Machine-learning estimates, not calculations

AlN, niobium at the aluminum position next to boron at the aluminum position (NbAl–BAl)
functional: estimated HSE06
remark: shallow levels aren't counted
ε(0/-) − E_v: 5.16 eV

β-Si3N4 [P63/m, #176], lithium interstitial defect next to tellurium at the nitrogen position (Li_i–Te_N)
functional: ML-HSE06
E_bind (neutral pair from neutral constituents, > 0 is attractive): 2.61 eV

monoclinic ZrO2 [P21/c, #14], phosphorus at the zirconium position next to niobium at the zirconium position (PZr–NbZr)
functional: surrogate HSE06
E_bind (Fermi level at the host's own trapped hole's level, > 0 is attractive): 0.03 eV

Ge, substitutional rhenium atom next to a substitutional bismuth atom (ReGe–BiGe)
functional: surrogate HSE06
E_bind (Bi_Ge[+] + Re_Ge[+] → (Bi_Ge-Re_Ge)[2+], > 0 is attractive): 0.15 eV

sapphire (Al2O3), iron at the aluminum position next to arsenic at the oxygen position (FeAl–AsO)
functional: ML-estimated HSE06
remark: shallow levels aren't counted
ε(3+/2+) − E_v: 1.4 eV

m-HfO2, oxygen self-interstitial next to lanthanum at the hafnium position (O_i–La_Hf)
functional: ML-HSE06
remark: shallow levels aren't counted
ε(+/0) − E_v: 1.22 eV

CuAu-I ordered In0.5Ga0.5As, silicon at the indium position next to chlorine at the arsenic position (SiIn–ClAs), compositionally ordered alloy
functional: ML-predicted HSE06
E_bind (Cl_As[+] + Si_In[+] → (Cl_As-Si_In)[2+], > 0 is attractive): -0.23 eV

C [Fd-3m], Be on C's site next to Cl on C's site
functional: surrogate HSE06
E_bind (Be_C[2-] + Cl_C[2+] → (Be_C-Cl_C)[0], > 0 is attractive): 5.72 eV

cubic Sc2O3 [Ia-3], Ca on Sc's site next to Cl on O's site
functional: estimated HSE06
E_bind (neutral pair from neutral constituents, > 0 is attractive): 5.16 eV

CaF2 [Fm-3m], Al on Ca's site next to Na on Ca's site
functional: ML-HSE06
E_bind (Al_Ca[+] + Na_Ca[-] → (Al_Ca-Na_Ca)[0], > 0 is attractive): 0.62 eV

HfZrO4 [Pc], S on O's site next to Y on Zr's site, an ordered alloy
functional: surrogate HSE06
E_bind (Fermi energy at the conduction band edge, > 0 is attractive): 0.06 eV

Si, vanadium interstitial defect next to a silicon self-interstitial
functional: surrogate HSE06
remark: shallow levels aren't counted
ε(+/0) − E_v: 0.78 eV

h-BN, yttrium at the boron position next to phosphorus at the nitrogen position (YB–PN)
functional: ML-estimated HSE06
remark: shallow levels aren't counted
ε(3+/2+) − E_v: 0.34 eV

3C-SiC, chlorine at the carbon position next to gold at the silicon position (ClC–AuSi)
functional: ML-predicted HSE06
E_bind (neutral pair from neutral constituents, > 0 is attractive): 5.43 eV

α-quartz SiO2, zinc at the silicon position next to niobium at the silicon position (ZnSi–NbSi)
functional: surrogate HSE06
E_bind (Nb_Si[0] + Zn_Si[2-] → (Nb_Si-Zn_Si)[2-], > 0 is attractive): 0.37 eV

hexagonal La2O3 [P-3m1], interstitial Co next to interstitial Fe
functional: surrogate HSE06
E_bind (Co_i[3+] + Fe_i[3+] → (Co_i-Fe_i)[6+], > 0 is attractive): -1.13 eV